Learned estimates of DFT results for known or invented materials.

crystal  theory  remark  formation energy [eV/atom]
melt-quenched amorphous Ge$_{30}$Si$_{20}$Sb$_{50}$ (at.%)  ML-r²SCAN+D3  a learned potential made the glass  0.0
amorphous Mg54Ti40V6 oxide  ML-r²SCAN  a learned potential made the glass  -2.9
melt-quenched amorphous Ga$_{80}$Se$_{20}$ (at.%)  ML-r²SCAN+D3  a learned potential made the glass  -0.5
melt-quenched amorphous Ge$_{16}$Sb$_{27}$Te$_{49}$S$_8$ (at.%)  ML-r²SCAN+D3  a learned potential made the glass  0.0
melt-quenched amorphous Si$_{0.88}$Sc$_{0.06}$Ta$_{0.06}$O$_{1.455}$N$_{0.364}$  ML-r²SCAN  a learned potential made the glass  -2.5
melt-quenched amorphous (SiO$_2$)$_{0.83}$(MgO)$_{0.17}$  ML-r²SCAN  a learned potential made the glass  -2.9
melt-quenched amorphous (SiO$_2$)$_{0.735}$(SrO)$_{0.245}$(Sc$_2$O$_3$)$_{0.02}$  ML-r²SCAN  a learned potential made the glass  -3.1
amorphous As47Sb13Ge4S36  ML-r²SCAN+D3  a learned potential made the glass  0.0
melt-quenched amorphous Si$_{0.37}$Ta$_{0.31}$Sr$_{0.32}$O$_{1.649}$N$_{0.124}$  ML-r²SCAN  a learned potential made the glass  -3.0
melt-quenched amorphous (Al$_2$O$_3$)$_{0.54}$(Sc$_2$O$_3$)$_{0.25}$(Ta$_2$O$_5$)$_{0.21}$  ML-r²SCAN  a learned potential made the glass  -3.2
melt-quenched amorphous Si$_{0.62}$Ti$_{0.38}$O$_{1.714}$N$_{0.19}$  ML-r²SCAN  a learned potential made the glass  -2.7
amorphous As15Se67Te18  ML-r²SCAN+D3  a learned potential made the glass  0.1
melt-quenched amorphous Si$_{0.59}$Ti$_{0.41}$O$_{1.797}$N$_{0.135}$  ML-r²SCAN  a learned potential made the glass  -2.8
melt-quenched amorphous Sb$_{23}$Te$_{63}$Se$_{14}$ (at.%)  ML-r²SCAN+D3  a learned potential made the glass  0.0
melt-quenched amorphous Ge$_{24}$Te$_{11}$Se$_{10}$S$_{55}$ (at.%)  ML-r²SCAN+D3  a learned potential made the glass  -0.2
amorphous As80Y20 oxide  ML-r²SCAN  a learned potential made the glass  -2.2